Values estimated by a neural network for known or invented materials.

single-layer GaS in contact with Ag(111)
functional: ML-r²SCAN+rVV10 with HSE06 band edges
remark: this method failed a lab check
electron barrier: 0.46 eV

monolayer ZrSe2 on NbC(100)
functional: ML-r²SCAN+rVV10 with HSE06 band edges
remark: this method failed a lab check
electron barrier: 0.23 eV

single-layer WSSe (Se side down) in contact with Pd(100)
functional: ML-r²SCAN+rVV10 with HSE06 band edges
remark: this method failed a lab check
electron barrier: 1.25 eV

single-layer GeSe in contact with NiSi₂(110)
functional: ML-r²SCAN+rVV10 with HSE06 band edges
remark: this method failed a lab check
electron barrier: 1.09 eV

monolayer PtTe2 on Sb(0001)
functional: ML-r²SCAN+rVV10 with HSE06 band edges
remark: this method failed a lab check
electron barrier: 0.41 eV

single-layer HfS₂ in contact with Os(101̄0)
functional: ML-r²SCAN+rVV10 with HSE06 band edges
remark: this method failed a lab check
electron barrier: 0.56 eV

single-layer PtSe₂ in contact with TiN(100)
functional: ML-r²SCAN+rVV10 with HSE06 band edges
remark: this method failed a lab check
electron barrier: 0.49 eV

single-layer GaS in contact with Pt(111)
functional: ML-r²SCAN+rVV10 with HSE06 band edges
remark: this method failed a lab check
electron barrier: 1.12 eV